Al2ZrO5 (Cmcm, no. 63) by ML-r2SCAN -> electronic dielectric permittivity εel (r2SCAN meta-GGA) 3.5
Pnma SrHfO3(010) grown on Pmc21 ScAlN2(110) [wurtzite (10-10)] by ML-r2SCAN+rVV10 (remark: this method failed a lab check) -> work of separation 2.4 J/m^2